Properties predicted by machine learning for real and hypothetical materials (not simulated directly)

[ML-r2SCAN with HSE06's shift] amorphous Se50Te35Si11P4 (remark: a learned potential made the glass; this method failed a lab check): predicted Tauc gap energy ET = 0.97 eV
[ML-rev-vdW-DF2] BaCaP4O12 [P2_1/c]: predicted band gap Eg = 5.57 eV
[ML-DFT (r2SCAN)] BaScSi4O3N5 [Cmc21]: bulk modulus = 147 GPa
[ML-DFT (r2SCAN)] ThPt5Sn2(110) surface [Immm]: E_vac − EF = 4.38 eV
[ML-r2SCAN and r2SCAN+rVV10] RbGaTe2 [I4/mcm]: static εr = 9.3
[ML-r2SCAN+rVV10] Ca5P8 [C2/m], T = 300 K: lattice thermal conductivity κl in the absence of isotopic disorder = 5.4 W/m-K
[ML-r2SCAN with HSE06 band edges] SrWO4 [P4/nbm], antimony-on-oxygen substitution (remark: further charges may be stable): (0/-) charge transition level above the VBM = 3.73 eV
[an ML model of the study of a defect (r2SCAN, against HSE06's band edges)] RaZn2O3 [Cmc2_1], hydrogen in an interstitial position (remark: further charges may be stable): E_f(defect) at EF = (EV + EC)/2 for the most favorable chemical potentials = 0.30 eV
[ML-DFT (r2SCAN)] Zn3InGa2 [Pmn2_1]: E_form = 0.07 eV/atom
[ML-r2SCAN+rVV10] bilayer of ThNBr (remark: this method failed a lab check): work of separation W_sep = 0.368 J/m2
[an ML model of the study of adsorption in HSE06+D4 (starting from r2SCAN's structures)] Nb3Hf(110) surface [I-4]: HSE06+D4 adsorption energy of hydrogen = -1.16 eV
[ML-DFT (r2SCAN)] amorphous SiO2–HfO2 dielectric stack incorporating a layer of Ac–Pm–O with cation fractions of 75% Ac and 25% Pm (remark: a learned potential made the glass; this method failed a lab check; the HfO2 is largely crystalline): threshold voltage shift = -0.587 V
[ML-r2SCAN+rVV10 with HSE06 band edges] Ni(111) on Cu2O(111): electron Schottky barrier = 0.98 eV
[ML-DFT (r2SCAN)] Sc2InN2 [P4mm]: bulk modulus = 112 GPa
[ML-DFT (r2SCAN)] amorphous Zr0.37Hf0.24Sr0.23Si0.16O1.54N0.15 (remark: a learned potential made the glass): static dielectric constant ε0 = 16.3
[ML-DFT (r2SCAN)] IrTe2 [Pnma]: Drude plasma frequency = 2.09 eV